| formula | symmetry | system | theory | remark | result |
|---|---|---|---|---|---|
| SrScBS4 | P21/m | (001) slab | ML-r2SCAN meta-GGA | - | surface energy γ 0.47 J/m² |
| a-Co77C14P9 | - | - | ML-r2SCAN meta-GGA | a learned potential made the glass; the modulus is about 15% above a fully relaxed glass's | E-modulus 166 GPa |
| AlGaAs2(110) contacted by HfGa3 | - | - | ML-r2SCAN meta-GGA | - | energy per unit interface area 1.01 J/m² |
| cubic CoSi2(111)/cubic MgAu(110) junction | - | - | ML-r²SCAN+rVV10 | this method failed a lab check | work of separation per unit area 2.22 J/m² |
| Cu12MoRh2Au | Pnma | - | ML-r2SCAN meta-GGA | - | predicted energy band gap 0.00 eV |
| Ta2NbTe6 | P-31m | (0001) surface | ML-r²SCAN+D4 | - | work function Φ 4.63 eV |
| P21/m TiS3(001) on Fddd SrN6(011) | - | - | ML-r²SCAN+rVV10 | this method failed a lab check | work of separation per unit area 0.23 J/m² |
| SnBr4 | I41/amd | H interstitial | ML-DD-RSH-CAM | further charges may be stable | (+1/0) defect level above the top of the valence band 3.35 eV |
| NaSb2O4(PO4) | P21/c | - | ML-G0W0 with spin-orbit coupling | - | predicted energy band gap 4.94 eV |
| TeH18C11S3O | P21/c | - | ML-r²SCAN+rVV10 | - | effective mass of a hole (m*h) 6.0 m_e |
| amorphous Sb90Y10 oxynitride with 17% N | - | - | ML-r2SCAN meta-GGA | a learned potential made the glass | predicted band gap (tail states included) 2.25 eV |
| GaN(10-10) contacted by PdAs2 | - | - | ML-r²SCAN with HSE06 band edges | this method failed a lab check | ΦBn 1.22 eV |
| BeAl2S4 | I-4 | temperature: 300 | ML-r2SCAN meta-GGA | - | isotope-pure κph at room temperature, averaged over directions (BTE, r2SCAN) 25.5 W m-1 K-1 |
| RbBa2Au3As2 | R-3m | at 300 K | ML-r²SCAN+rVV10 | - | lattice contribution to thermal conductivity in the isotopically pure limit 0.86 W m-1 K-1 |
| Dy6Zn23 | Fm-3m | (111) surface | ML-r2SCAN meta-GGA | - | work function Φ 3.84 eV |
| α-Ta | - | dilute solid solution of tin | ML-r2SCAN meta-GGA | - | enthalpy of dissolution of the solute from its elemental form -0.36 eV |